Q: What does ML-r²SCAN+U give for BaWPd₂O₆ (Cm, No. 8)?
A: The sound velocity vT (shear mode) is 1.9 km s⁻¹.

Q: What does ML-DFT-r2SCAN give for Sc8Co2Sn2PdPt3 (Pmm2)?
A: The sound velocity vT (shear mode) is 2.5 km s⁻¹.

Q: What does ML-DFT-r2SCAN give for CuMnCoAl (I4̄m2, No. 119)?
A: The sound velocity vT (shear mode) is 3.4 km s⁻¹.

Task: estimate the ML-DFT-r2SCAN result for Cs₃Tl₃Rh₁₈S₂₆O₄ (P1, No. 1).
Answer: sound velocity vT (shear mode) 1.8 km s⁻¹

Q: What does ML-DFT-r2SCAN give for ThSrNi₄H₄ (Pmn2₁, No. 31)?
A: The sound velocity vT (shear mode) is 2.2 km s⁻¹.

Q: What does ML-DFT-r2SCAN give for Zr₅Sc₄Al₁₅Co (R3̄m, No. 166)?
A: The sound velocity vT (shear mode) is 4.5 km s⁻¹.

Task: estimate the ML-r²SCAN+U result for CaCeMnSnO₆ (P1, No. 1).
Answer: sound velocity vT (shear mode) 3.3 km s⁻¹

Q: What does ML-r²SCAN+U give for NiTcSb2O6 (C2/c)?
A: The sound velocity vT (shear mode) is 2.8 km s⁻¹.

Q: What does ML-DFT-r2SCAN give for YZrGe3 (P63/mmc)?
A: The sound velocity vT (shear mode) is 2.9 km s⁻¹.

Task: estimate the ML-DFT-r2SCAN result for Ag₇LaF₁₂ (P1̄, No. 2).
Answer: sound velocity vT (shear mode) 1.3 km s⁻¹

Q: What does ML-DFT-r2SCAN give for ZrV₂Po₂As (P3̄m1, No. 164)?
A: The sound velocity vT (shear mode) is 2.0 km s⁻¹.

Task: estimate the ML-DFT-r2SCAN result for Ba₆P₂GaN (R3, No. 146).
Answer: sound velocity vT (shear mode) 1.5 km s⁻¹

Q: What does ML-DFT-r2SCAN give for La3Au5Zn6 (Immm)?
A: The sound velocity vT (shear mode) is 1.6 km s⁻¹.

Q: What does ML-DFT-r2SCAN give for PtMo (Cmme, No. 67)?
A: The sound velocity vT (shear mode) is 2.8 km s⁻¹.

Task: estimate the ML-DFT-r2SCAN result for Sn3Sc4Ge2 (P-31m).
Answer: sound velocity vT (shear mode) 2.6 km s⁻¹

Task: estimate the ML-DFT-r2SCAN result for Fe₆RhGe (P4/mmm, No. 123).
Answer: sound velocity vT (shear mode) 2.7 km s⁻¹

Q: What does ML-DFT-r2SCAN give for ZrIr₅Si (P4/mmm, No. 123)?
A: The sound velocity vT (shear mode) is 2.9 km s⁻¹.

Task: estimate the ML-DFT-r2SCAN result for RuCoP4 (P2/m).
Answer: sound velocity vT (shear mode) 5.0 km s⁻¹

Q: What does ML-r²SCAN+rVV10 give for C8H8Cl2N4Mn (Ccce)?
A: The sound velocity vT (shear mode) is 2.0 km s⁻¹.

Q: What does ML-DFT-r2SCAN give for TaGaAu (Imm2)?
A: The sound velocity vT (shear mode) is 2.0 km s⁻¹.

Q: What does ML-DFT-r2SCAN give for YbGdCo₂Sn₂ (Pmm2, No. 25)?
A: The sound velocity vT (shear mode) is 2.1 km s⁻¹.

Q: What does ML-DFT-r2SCAN give for Hf₂Zr₂Ti₃O (R3̄m, No. 166)?
A: The sound velocity vT (shear mode) is 2.8 km s⁻¹.

Task: estimate the ML-DFT-r2SCAN result for Mg₁₆Mn₃Ga₉Au₄ (Im3̄m, No. 229).
Answer: sound velocity vT (shear mode) 2.5 km s⁻¹

Task: estimate the ML-DFT-r2SCAN result for ZrRhGe3 (I4mm).
Answer: sound velocity vT (shear mode) 2.4 km s⁻¹

Task: estimate the ML-DFT-r2SCAN result for Sr2LaTe3 (I4/mmm).
Answer: sound velocity vT (shear mode) 2.2 km s⁻¹

Task: estimate the ML-DFT-r2SCAN result for CuCo5Se8 (F-43m).
Answer: sound velocity vT (shear mode) 2.6 km s⁻¹

Q: What does ML-r²SCAN+U give for SrBiBAs₂O₉ (P1̄, No. 2)?
A: The sound velocity vT (shear mode) is 2.7 km s⁻¹.

Task: estimate the ML-DFT-r2SCAN result for Mg₁₀Zr₂Mn₆N₁₃ (C2/m, No. 12).
Answer: sound velocity vT (shear mode) 4.7 km s⁻¹

Q: What does ML-DFT-r2SCAN give for YNi₂Ga (P6₃/mmc, No. 194)?
A: The sound velocity vT (shear mode) is 2.6 km s⁻¹.

Task: estimate the ML-DFT-r2SCAN result for PtIr₄Zn₂Se (P4/mmm, No. 123).
Answer: sound velocity vT (shear mode) 2.2 km s⁻¹

Q: What does ML-DFT-r2SCAN give for Y6MnS8 (Fm-3m)?
A: The sound velocity vT (shear mode) is 3.4 km s⁻¹.

Task: estimate the ML-DFT-r2SCAN result for Pa2FeB10 (Pbam).
Answer: sound velocity vT (shear mode) 4.7 km s⁻¹